# Neural-network predictions for materials that may not exist (not first-principles results)

Pu2P3N7 (space group P21212), vacancy-mediated plutonium self-diffusion, ion charge: 2, path: the easiest / ML-HSE06 on a learned potential's paths / migration barrier: 2.87 eV
Cs7RbW4Cl8F16 (space group P21212) / ML-r²SCAN+U+rVV10 / formation energy: -2.56 eV per atom
interface of KTaO3 with La0.5Bi0.5Al0.25Sc0.75O3 on a (001) NdScO3 substrate / an ML model of a dielectric-dependent hybrid + spin-orbit coupling (remark: this method failed a lab check) / electron barrier from the first layer into the second: 0.88 eV
Ga3IrPd (space group C2/m) / ML-r²SCAN / estimated band gap: 0.00 eV
interface of β-(In0.125Ga0.875)2O3 with β-(Al0.625Ga0.375)2O3 on a (001) β-Al0.5In0.5GaO3 substrate / an ML model of a dielectric-dependent hybrid + spin-orbit coupling (remark: this method failed a lab check) / electron barrier from the first layer into the second: 1.12 eV
ZrSn2O6 (space group P42/mnm), neutral zirconium-site vacancy, μ_Zr at the Zr-rich limit / ML-r²SCAN / formation energy: 16.49 eV
Pm-3m PrCd(100) on F-43m ZnS(110) / ML-r²SCAN+rVV10 (remark: this method failed a lab check) / work of separation: 1.98 J/m²
Sr2MnZrS5 (space group P42/m) / ML-r²SCAN / mean linear thermal expansion at 300 K: 15.6 ppm/K
Na3InSb2Te2S4 (space group C2/m) / ML-r²SCAN / static dielectric constant: 60.4
Hf3Pt3Sb4 (space group C2/c) / ML-r²SCAN+rVV10 / formation energy: -0.80 eV per atom
amorphous Sb42Se29Te29 / an ML model of a learned potential / density: 5.63 g/cm³
CoGe (cobalt monogermanide) (space group P6/mmm), (11-24) slab / ML-r²SCAN / work function: 4.65 eV
monolayer SnSe2 on NbSe2 / ML-r²SCAN+rVV10 with HSE06 band edges (remark: this method failed a lab check) / electron barrier: 0.61 eV
ScGa3/β-Ga2O3 (-201) interface / ML-r²SCAN / interface energy: -1.70 J/m²
ML SnS2 on an Au (110) electrode / ML-r²SCAN+rVV10 with HSE06 band edges (remark: this method failed a lab check) / electron barrier: 0.16 eV
Hf (hafnium metal) (space group P63/mmc), As at infinite dilution / ML-r²SCAN / heat of solution from its element: -0.75 eV
bcc wolfram, Sn at infinite dilution / ML-r²SCAN / heat of solution from its element: 1.84 eV
Ti8CN7 (space group Fm-3m) / ML-r²SCAN / mean linear thermal expansion at 300 K: 6.9 ppm/K
BaIn2O4 (space group Cmcm) / ML-r²SCAN / electronic permittivity by r2SCAN: 4.45
RbMg2TeO6 (space group C2) / ML-HSE06 / estimated band gap: 2.03 eV
interface of PbTiO3 with KNbO3 on a (001) PrScO3 substrate / an ML model of a dielectric-dependent hybrid + spin-orbit coupling (remark: this method failed a lab check) / electron barrier from the first layer into the second: -0.39 eV
BaAu2SnS4 (space group C2221) / ML-r²SCAN / electronic permittivity by r2SCAN: 6.67
BaInAsO (space group P63mc) / ML-HSE06 / estimated band gap: 1.63 eV
Bi2Si2O7 (space group P-1), (10-2) slab, from the bulk band edges / ML-r²SCAN / ionization potential: 6.70 eV
2L-LuF(OH)2 / ML-r²SCAN+rVV10 (remark: this method failed a lab check) / work of separation: 0.824 J/m²
La2IrGa2 (space group P31m) / ML-r²SCAN / formation energy: -0.75 eV per atom
Ca2SnGeS7 (space group Pmma), (011) slab / ML-r²SCAN+rVV10 / ionization potential: 5.50 eV
epsilon-Fe2N-type vanadium hemicarbide, (11-22) slab / ML-r²SCAN / work function: 3.72 eV
NaCuO2 (sodium cuprate(III)) (space group Pnnm) / ML-r²SCAN+U / shear modulus: 36.9 GPa
R-3m CdCl2(0001) on P-3m1 SrMg2Sb2(0001) / ML-r²SCAN+rVV10 with HSE06 band edges / valence offset (film less substrate): -4.80 eV
interface of In0.25Al0.75As0.4375Sb0.5625 with In0.3125Al0.6875As0.625Sb0.375 on a (001) In0.625Al0.375As substrate / ML-HSE06 + spin-orbit coupling (remark: this method failed a lab check) / electron barrier from the first layer into the second: -0.14 eV
InCa2PdPt6B2 (space group R-3m) / ML-r²SCAN / estimated band gap: 0.00 eV